Values estimated by a neural network for materials that may not exist.

CrNbP [P-62m] / ML-r2SCAN / interband ε2 (3 eV): 17.6